These calculated values have been blurred a little, so none is exact.

The entry for Si on Hf's site next to Ti on Hf's site in HfSiO4 (I41/amd) records the approximate DFT-HSE06 complex binding energy (neutral defects, isolated defects minus complex) as 0.71 eV.
At the approximate DFT-HSE06 level, the complex binding energy (neutral defects, isolated defects minus complex) for N on C's site next to Si on C's site in 4H-SiC (P63mc) is about 0.29 eV.
Note that the approximate DFT-HSE06 complex binding energy (neutral defects, isolated defects minus complex) for a Li–Mg defect pair (Li_{Zn}–Mg_{Zn}) in ZnO (remark: a level of Li_Zn(0) may be missing; Li_Zn probably holds its hole too weakly here) is about -0.2 eV.
According to approximate DFT-HSE06, the complex binding energy (neutral defects, isolated defects minus complex) for a C–C defect pair (C_{Si}–C_{i}) in Si equals about 1.50 eV.
For the complex binding energy (neutral defects, isolated defects minus complex) of a B–N defect pair (B_{Si}–N_{Si}) in Si, approximate DFT-HSE06 yields about 0.9 eV.
Here the complex binding energy (neutral defects, isolated defects minus complex) for a vacancy–H defect pair (V_{Al}–H_{i}) in rhombohedral AlLaO3 (R-3c, no. 167) (remark: the host may rearrange around v_Al–H_i(0)) is given by approximate DFT-HSE06 as 6.1 eV.
Density functional theory with approximate DFT-HSE06 puts the complex binding energy (neutral defects, isolated defects minus complex) for a Mg–Mg defect pair (Mg_{Ti}–Mg_{Ti}) in antiferrodistortive TiSrO3 (remark: sensitive to the host's soft mode; the perfect host can distort, which the reference lacks; the host may rearrange around Mg_Ti–Mg_Ti(0); the host may rearrange around Mg_Ti(0)) at -0.5 eV.
The entry for a Hf–S defect pair (Hf_{Ga}–S_{O}) in β-Ga2O3 (C2/m, no. 12) records the approximate DFT-HSE06 complex binding energy (neutral defects, isolated defects minus complex) as about -0.6 eV.
For the complex binding energy (neutral defects, isolated defects minus complex) of S on As's site next to S on As's site in zinc-blende GaAs (F-43m) (remark: the host may rearrange around S_As–S_As(0)), approximate DFT-HSE06 yields about 0.38 eV.
Approximate DFT-HSE06 predicts the complex binding energy (neutral defects, isolated defects minus complex) for an As–vacancy defect pair (As_{Ge}–V_{Ge}) in tetragonal GeO2 (remark: the host may rearrange around As_Ge–v_Ge(0); As_Ge–v_Ge can rearrange into a lower defect; v_Ge(0) can rearrange into a lower defect; the host may rearrange around v_Ge(0); v_Ge can rearrange into a lower defect) to be about 2.71 eV.
Turning to Fe on Ga's site next to P on N's site in wurtzite GaN (P63mc), the approximate DFT-HSE06 complex binding energy (neutral defects, isolated defects minus complex) amounts to about 0.35 eV.
Question: For Hf on In's site next to Si on Ga's site in InGaZnO4 (P2/m, an ordered alloy), what is the complex binding energy (neutral defects, isolated defects minus complex) in approximate DFT-HSE06? Answer: -0.2 eV.
